Q: What does ML-DFT-r2SCAN give for monoclinic TaKO2F2 (space group Pc)?
A: The formation energy is -3.24 eV per atom.

Task: estimate the ML-HSE06+D3 result for NaBeAg7Rh8S17 (space group P-1).
Answer: formation energy -0.52 eV per atom

Task: estimate the ML-DFT-r2SCAN result for orthorhombic AlZn3Hf4 (space group Pmm2).
Answer: formation energy -0.27 eV per atom

Q: What does ML-DFT-r2SCAN give for tetragonal Zn5SnCa6 (space group P4_2/mnm)?
A: The formation energy is -0.33 eV per atom.

Q: What does ML-DFT-r2SCAN give for BaMo2Sb2C (space group P4/mmm)?
A: The formation energy is -0.32 eV per atom.

Q: What does ML-r2SCAN+U give for orthorhombic MoMgO4 (space group Cmcm)?
A: The formation energy is -2.40 eV per atom.

Q: What does ML-HSE06+D3 give for tetragonal ZnAs2F12 (space group P-4m2)?
A: The formation energy is -2.22 eV per atom.

Q: What does ML-DFT-r2SCAN give for Ca35Mg14Nb14Ru3W (space group P-1)?
A: The formation energy is 0.07 eV per atom.

Task: estimate the ML-DFT-r2SCAN result for monoclinic PtBiSc2Sr2O9 (space group P2/m).
Answer: formation energy -2.51 eV per atom

Q: What does ML-DFT-r2SCAN give for trigonal Zn6NiBa2 (space group P-3m1)?
A: The formation energy is -0.12 eV per atom.

Q: What does ML-DFT-r2SCAN give for tetragonal Zr5Co3B5Au2C5 (space group I4mm)?
A: The formation energy is -0.59 eV per atom.

Task: estimate the ML-DFT-r2SCAN result for orthorhombic Sn6Ag3La2 (space group Cmcm).
Answer: formation energy -0.41 eV per atom

Q: What does ML-DFT-r2SCAN give for monoclinic PtY4PSe2 (space group P2/m)?
A: The formation energy is -1.80 eV per atom.

Task: estimate the ML-DFT-r2SCAN result for hexagonal Ni4CuPrLaSb4 (space group P-6m2).
Answer: formation energy -0.62 eV per atom

Q: What does ML-DFT-r2SCAN give for Sc16Hg8Ir9Ru3 (space group Pbcn)?
A: The formation energy is -0.75 eV per atom.

Task: estimate the ML-r2SCAN+rVV10 result for monoclinic PaCa2Cs3Se6 (space group C2/m).
Answer: formation energy -1.87 eV per atom

Q: What does ML-r2SCAN+rVV10 give for Cs4CuAuP2 (space group C2/m)?
A: The formation energy is -0.49 eV per atom.

Task: estimate the ML-DFT-r2SCAN result for tetragonal PtRh2LaB (space group P4/mmm).
Answer: formation energy -0.76 eV per atom

Q: What does ML-DFT-r2SCAN give for HgZn3Te4 (space group Pmn21)?
A: The formation energy is -0.47 eV per atom.

Task: estimate the ML-r2SCAN+rVV10 result for monoclinic Bi2Ni3Te2 (space group C2/m).
Answer: formation energy -0.12 eV per atom

Task: estimate the ML-DFT-r2SCAN result for La2Ga3Fe14Ge4B12 (space group Pm).
Answer: formation energy -0.22 eV per atom

Q: What does ML-DFT-r2SCAN give for monoclinic Nb2Te3 (space group C2/m)?
A: The formation energy is -0.53 eV per atom.

Task: estimate the ML-DFT-r2SCAN result for YIn2 (space group Cmmm).
Answer: formation energy -0.57 eV per atom

Q: What does ML-DFT-r2SCAN give for tetragonal Ga12CuY3 (space group P4/mmm)?
A: The formation energy is -0.39 eV per atom.